Predictions of a model fitted to DFT for materials that may not exist (not first-principles results)

We ran ML-HSE on S vacancy in Ga3AsS3 (space group R3m) (remark: further charges may be stable) and found that its ε(0/−) − E_v is 1.59 eV.

When thallium cerium selenide (Tl₄CeSe₄) (space group C2/m, No. 12) is calculated with ML-r2SCAN+rVV10, the heat of formation is -0.93 eV/atom.

When Pm-3m CoAl(110) on P3121 GaPO4(0001) is calculated with ML-r2SCAN+rVV10 with HSE06 band edges (remark: this method failed a lab check), the φ_Bn is 2.14 eV.

When orthorhombic BaSi₂O₅(100) with an orthorhombic PbCl₂(001) overlayer is calculated with ML-r2SCAN+rVV10 with HSE06 band edges, the valence band lineup (PbCl₂ measured from BaSi₂O₅) is 0.49 eV.

When O vacancy in Sr2Fe6O11 (space group Pnnm) is calculated with ML-r2SCAN with HSE06 band edges (remark: further charges may be stable), the ε(+/0) − E_v is 2.24 eV.

We ran ML-r²SCAN on the YGa/Cd₂SeTe(001) contact and found that its interface energy is -1.17 J/m2.

We ran ML-r²SCAN on O in Mo at 650 K and found that its ΔG_seg (bulk → GB) is -2.67 eV.

When the (11-20) surface of SrIn4Mo6Pd2 (space group P-31m) is calculated with ML-r²SCAN, the vacuum work function is 4.08 eV.

We ran an ML model of a learned potential on a-Ga₆S₉₄ and found that its density ρ is 2.11 g/cm3.

We ran ML-r2SCAN+U on silver nickel chromium fluoride (Ag₂NiCrF₇) (space group Imma, No. 74) (T/K = 300) and found that its κ_L (isotopically pure) is 1.13 W/mK.

We ran ML-r2SCAN+rVV10 with HSE06 band edges on orthorhombic SrH₂(100) with a tetragonal CaHCl(001) overlayer and found that its valence band lineup (CaHCl measured from SrH₂) is -1.22 eV.

When ZrTeSe₄ (2L) is calculated with ML-r2SCAN+rVV10 (remark: this method failed a lab check), the work of adhesion is 0.274 J/m2.